{"compound": "AgGaS₂(101) (I-42d) on a Cu₃Sn(100) (Pmmn) substrate", "method": "ML-r2SCAN+rVV10", "shortest distance across [Å]": 2.33}
{"compound": "Sr₄YbMg₇Ga₂Ag₂", "space_group": "Immm, orthorhombic", "method": "ML-DFT-r2SCAN", "reflectance (650 nm) [%]": 65.6}